At the ML-hybrid DFT (HSE06) level, Mg(NO₃)₂(110) surface (space group Pa-3, #205) (from the bulk band edges) shows a VBM depth below vacuum of 9.64 eV.

According to ML-r2SCAN+rVV10, C2/m SrBi2O4(100) on Immm CsS(101) (remark: this method failed a lab check) has a work of separation of 0.23 J m⁻².

According to ML-HSE06+SOC, the interface of GaSb₀.₆₈₇₅As₀.₃₁₂₅ with In₀.₃₁₂₅Al₀.₂₅Ga₀.₄₃₇₅As₀.₈₁₂₅Sb₀.₁₈₇₅, coherently strained to (001)-oriented GaAs₀.₅Sb₀.₅ (remark: this method failed a lab check) has a CBM of In₀.₃₁₂₅Al₀.₂₅Ga₀.₄₃₇₅As₀.₈₁₂₅Sb₀.₁₈₇₅ relative to GaAs₀.₃₁₂₅Sb₀.₆₈₇₅ of -0.22 eV.

According to ML-DFT (r2SCAN), the point defect Vac_Al in BeGaAlTe₄ (space group I-4, #82) (remark: further charges may be stable) has a (0/1-) defect level above the top of the valence band of 0.51 eV.

According to ML-DFT (r2SCAN), the point defect Vac_Sb× in Fe₂Sb (space group Pnma, #62) (Sb-rich) has an E_f of 1.14 eV.

At the ML-DFT (r2SCAN) level, the a-SiO₂/a-HfO₂ interface with Sr–Be oxide interlayer (cation ratio 75:25) (remark: a learned potential made the glass; this method failed a lab check; the HfO2 is largely crystalline) shows a Vth change of -0.956 V.

At the ML-HSE06+SOC level, the interface of ZnSe₀.₂₅S₀.₇₅ with Cd₀.₆₈₇₅Hg₀.₃₁₂₅Se, coherently strained to (001)-oriented ZnSe (remark: this method failed a lab check) shows a CBM of Hg₀.₃₁₂₅Cd₀.₆₈₇₅Se relative to ZnS₀.₇₅Se₀.₂₅ of -1.36 eV.

At the ML-DFT (r2SCAN) level, the Cu(Se) alloy at 700 K shows an intergranular segregation free energy of -0.80 eV.

At the ML-DFT (r2SCAN) level, one europium and one calcium atom with their lattice sites swapped in EuCa₄O₅ (space group C2/m, #12) (charge: 0) shows a ΔE for site exchange of a nearby atom pair of 0.40 eV.

At the ML-HSE06+SOC level, the interface of Cd₀.₃₁₂₅Zn₀.₆₈₇₅Se with Al₀.₀₆₂₅Ga₀.₉₃₇₅As₀.₈₁₂₅Sb₀.₁₈₇₅, coherently strained to (001)-oriented Zn₀.₇₅Cd₀.₂₅Se (remark: this method failed a lab check) shows a VBM of Zn₀.₆₈₇₅Cd₀.₃₁₂₅Se relative to Al₀.₀₆₂₅Ga₀.₉₃₇₅As₀.₈₁₂₅Sb₀.₁₈₇₅ of -1.04 eV.

At the ML-DFT (r2SCAN) level, AgNdO₂ (space group P6₃/mmc, #194) (remark: without LO-TO splitting) shows a highest optical phonon frequency at Γ of 623 cm-1.

According to ML-DFT (r2SCAN), Ca₃Ge₂C₃ (space group Pmma, #51) has a bulk modulus of 62 GPa.

At the ML-RPBE level, Cu₃GaGe(113) surface (space group Pmmn, #59) shows an O adsorption energy (RPBE) of 0.56 eV.

At the ML-r2SCAN+rVV10 with HSE06 band edges level, Os(0001)/monolayer WSSe (S side down) (remark: this method failed a lab check) shows a φ_Bn of 0.65 eV.

According to ML-r2SCAN with hybrid band edges, amorphous Si0.7Y0.3O1.35N0.34 on 4H-SiC (remark: a learned potential made the glass; this method failed a lab check) has a CBM of Si₀.₇Y₀.₃O₁.₃₅N₀.₃₄ relative to 4H-SiC of 1.86 eV.

At the ML-HSE06+SOC level, In0.5Ga0.5P/AlP on Al0.9375Ga0.0625P0.75Sb0.25(110) (remark: this method failed a lab check) shows a VBM of In₀.₅Ga₀.₅P relative to AlP of 0.49 eV.